TaN(110)/1L Bi₂Te₃ contact / ML-r²SCAN+rVV10 / energy per unit area to separate the interface into unrelaxed slabs: 2.73 J/m²